Surrogate-model predictions

Formula & Method & Remark & Interfacial work of separation [J m-2] \\
\hline
Cmcm ZrGe2(001) on F-43m BeSe(110) & ML-predicted r2SCAN+rVV10 & this method failed a lab check: work of separation & 0.5 \\